Values estimated by a neural network for real and hypothetical materials (not simulated directly).

At the ML-r2SCANh level, Sr2Ta2O7 in Cmcm shows an electronic permittivity of 3.98.

According to ML-r2SCAN, Ba2BN2Cl in I4132 has an electronic permittivity by r2SCAN of 3.54.

At the ML-r2SCAN level, YMgInSe4 in P21 shows an electronic permittivity of 6.30.

According to ML-r2SCAN, Ba₃LiNb₄O₁₅Ru in P-1 has an electronic permittivity of 5.54.

At the ML-r2SCAN level, Cl₃Cs in Pnma shows an electronic permittivity by r2SCAN of 2.97.

At the ML-HSE06 level, IrLi₂O₄Rh in I4/mcm shows an electronic permittivity of 7.08.

At the ML-r2SCAN level, Mg₂O₂₄Sn₄Ti₉ in R-3 shows an electronic permittivity by r2SCAN of 5.00.

At the ML-r2SCAN level, AlCl₃ in R-3c shows an electronic permittivity of 3.34.

At the ML-r2SCAN level, Ca2Mg4Cu3Te3O18 in P6322 shows an electronic permittivity of 3.86.

At the ML-r2SCAN level, Cu₆S₈TaV in P-4m2 shows an electronic permittivity of 6.17.

At the ML-HSE06 level, HfO₉Ti₃ in P2₁2₁2 shows an electronic permittivity of 5.14.

According to ML-r2SCAN+U and HSE06, In₃₁O₄₈Sb in R3 has an electronic permittivity of 4.32.